# Estimates from a network trained on simulations

We ran ML-r²SCAN on Al$_{9}$B$_{2}$CCo$_{27}$ (space group I4/mmm) and found that its intraband plasma frequency is 2.9 eV.
When ordered RhAl$_{0.5}$In$_{0.25}$Ga$_{0.25}$ (space group P4/mmm) is calculated with ML-r²SCAN, the intraband plasma frequency is 4.9 eV.
When Ca2NiAlN (space group P4/mmm) is calculated with ML-r²SCAN, the intraband plasma frequency is 4.2 eV.
When barium palladium antimonide (BaPd$_{2}$Sb$_{2}$) (space group P4/nmm) is calculated with ML-r²SCAN, the intraband plasma frequency is 4.0 eV.
We ran ML-r²SCAN on Ca2RhCrGe4 (space group Amm2) and found that its intraband plasma frequency is 3.1 eV.
We ran ML-r²SCAN on lanthanum gallium germanide (La$_{4}$GaGe$_{3}$) (space group Pmm2) and found that its intraband plasma frequency is 2.5 eV.
We ran ML-r²SCAN on Fe$_{2}$Hf$_{2}$Rh$_{2}$Sb$_{4}$Zr (space group Pm) and found that its intraband plasma frequency is 1.3 eV.
When ruthenium nickel silicide (RuNiSi) (space group Fdd2) is calculated with ML-r²SCAN, the intraband plasma frequency is 2.1 eV.
When intermetallic In$_{4}$PdAu$_{12}$ (space group Im-3m) is calculated with ML-r²SCAN, the intraband plasma frequency is 6.2 eV.
We ran ML-r²SCAN on Ba7Al9Zn3SiGe12 (space group Pm) and found that its intraband plasma frequency is 2.7 eV.
We ran ML-r²SCAN on intermetallic NbZnGa$_{2}$ (space group I-4m2) and found that its intraband plasma frequency is 4.4 eV.
When Al$_{8}$Au$_{6}$Cu$_{8}$Nb$_{3}$Ti$_{9}$ (space group P6$_{3}$mc) is calculated with ML-r²SCAN, the intraband plasma energy at the r2SCAN level is 1.4 eV.
When C$_{9}$N$_{9}$Nb$_{7}$Re$_{6}$Ti$_{6}$ (space group P6$_{3}$/mmc) is calculated with ML-r²SCAN, the intraband plasma frequency is 2.3 eV.
When Al$_{9}$InSbTiZn$_{21}$ (space group P-62m) is calculated with ML-r²SCAN, the intraband plasma frequency is 4.2 eV.
We ran ML-r²SCAN on sodium copper silver fluoride (Na$_{9}$Cu$_{2}$Ag$_{3}$F$_{24}$) (space group Pmmm) and found that its intraband plasma frequency is 0.6 eV.
When FePd5Al (space group P4/mmm) is calculated with ML-r²SCAN, the intraband plasma frequency is 4.5 eV.